{"compound": "AcF2H", "space_group": "#160", "method": "ML-r²SCAN+rVV10 shifted to the HSE06 gap", "refractive index at 589 nm": 1.71}